## Dy₃Cd₅ intermetallic [#11]
ML-r2SCAN results
plasma frequency: 2.89 eV

## NbRu₄Si₂ (niobium ruthenium silicide) [#136]
ML-r2SCAN results
plasma frequency: 3.19 eV

## ScZrTa₂C₄ (scandium zirconium tantalum carbide) [#139]
ML-r2SCAN results
plasma frequency: 5.11 eV

## MgMo₆S₈ (magnesium molybdenum sulfide) [#8]
ML-r2SCAN results
plasma frequency: 1.23 eV